Estimates, from a fitted model

# ML-estimated fundamental gap [eV]; ML-estimated dielectric constant
Fe1.95Tm0.05O3 = 2.13, 23.1
InRuS = 0.63, 26.2
Cs<sub>4</sub>Hg<sub>0.94</sub>Si<sub>0.06</sub>Se<sub>4</sub>HO<sub>0.5</sub> = 1.77, 8.7
Bi<sub>3</sub>FeW<sub>2</sub>O<sub>12</sub> = 2.37, 42.4
Cs2ZrI6 = 2.30, 8.2
Sr<sub>3</sub>Bi<sub>1.06</sub>N<sub>0.194</sub>Mn<sub>0.776</sub>O<sub>0.05</sub> = 0.39, 18.9
Ag<sub>2</sub>Sn(AsSe<sub>3</sub>)<sub>2</sub> = 1.27, 26.8
EuTmTlS<sub>3</sub> = 1.81, 18.7
Yb(AsO<sub>2</sub>)<sub>2</sub> = 2.71, 9.8
KYGeSe<sub>4</sub> = 2.24, 11.2
HfSeS = 1.51, 27.0
Te<sub>3</sub>SiTl<sub>2</sub> = 0.85, 22.4
Ba<sub>2</sub>HgSe<sub>3</sub> = 1.97, 15.4
CdMo2S4 (Fd-3m) = 1.30, 11.0
Cs<sub>2</sub>P<sub>2</sub>PdO<sub>6</sub> = 3.02, 5.8
KGeAs (P6<sub>3</sub>mc, no. 186) = 0.87, 12.4
Ba2As0.6K0.4SbSe5 = 1.49, 19.1
Rb<sub>2</sub>InGaTe<sub>3.8</sub>Se<sub>0.2</sub> = 1.65, 9.6
Sr<sub>0.7</sub>Ca<sub>0.3</sub>CdGeS<sub>4</sub> = 3.02, 11.2
LiTa<sub>4</sub>Ag<sub>2</sub>AsO<sub>14</sub> = 3.45, 36.5
Na<sub>0.21</sub>K<sub>0.79</sub>AsSe<sub>2</sub> = 1.93, 12.8
Ba<sub>4</sub>Mg<sub>3</sub>Ge<sub>5</sub>P<sub>10</sub> = 1.40, 15.3
BaLa<sub>2</sub>Ti<sub>3</sub>S<sub>10</sub> (C222, no. 21) = 0.87, 41.4
Al2SiCoS6 = 2.12, 9.4
Ba<sub>12</sub>Al<sub>2</sub>Sb<sub>2</sub>MoO<sub>15</sub> = 1.53, 17.1
Ba2InS5P = 2.84, 13.7
Pb<sub>0.25</sub>Cu<sub>0.75</sub>O = 1.07, 13.6
Cd<sub>3</sub>Ba<sub>3</sub>O<sub>8</sub> = 2.50, 17.0
Al0.64Ga0.36As = 2.17, 11.1
Dy<sub>3</sub>Zr<sub>3</sub>O<sub>10</sub>Cl = 4.67, 28.3
BaMn<sub>0.97</sub>Sr<sub>0.03</sub>O<sub>3</sub> = 2.39, 34.1
Ba<sub>0.5</sub>Sr<sub>1.5</sub>ScSbO<sub>6</sub> = 3.94, 19.3